Machine-learning estimates, not calculations

crystal; space group; case; method; remark; result
4H-SiC; P63mc; Fe on Si's site next to Y on C's site; estimated HSE06; shallow levels aren't counted; -1/-2 level, VBM-referenced 2.89 eV
θ-Al2O3; -; Hf_Al-C_i pair; ML-HSE06; -; binding energy (positive if they attract) (between neutral defects) 2.42 eV